ML estimates for materials that may not exist (not simulated directly)

InAs/Al0.75Ga0.25Sb interface, (001) orientation, at the in-plane lattice constant of InAs0.6875P0.3125 by ML-HSE06 + spin-orbit coupling (remark: this method failed a lab check) -> valence band lineup (InAs measured from Al0.75Ga0.25Sb) -0.38 eV